Estimates, from a fitted model

Columns: ML-estimated heat conductivity [W/(m K)]; ML-estimated compression modulus [GPa]; ML-estimated Debye temperature [K]; ML-estimated enthalpy of formation [eV/atom]; ML-estimated nanoindentation hardness [GPa]
RbY3SiS7 | 1.1, 56, 300, -1.94, 4.2
SbS | 1.4, 26.8, 200, -0.27, 1.0
As0.15I0.85 | 0.66, 8.8, 100, -0.06, 0.60
RbLu4ErSe2O6 | 2.4, 97, 290, -3.30, 5.6
MnPbF6 | 1.1, 48.0, 250, -2.45, 2.0
Zr1.12Rh0.9506Ag0.0294P0.9 | 4.8, 188, 390, -1.28, 9
Lu2CdOsS6 | 2.0, 79, 240, -1.32, 4.2
H3C7IO | 2.7, 12.0, 220, -0.01, 2.4
CaSi2Ge2 | 18, 68, 380, -0.29, 5.5
S(MnGa)6 | 6.9, 93, 380, -0.29, 5.1
TiSe3 | 2.1, 44.7, 230, -1.01, 2.0
BaCoSi | 9, 27.6, 210, -0.46, 4.3
Re3S4I | 2.3, 22.0, 170, -0.54, 2.7
H5Ga6SeBr3 | 1.7, 19.0, 180, -0.43, 1.4
Y0.1Gd0.9PdSb | 1.6, 92, 250, -1.19, 4.4
HfAl0.15Os1.85 | 10, 279, 310, -0.43, 12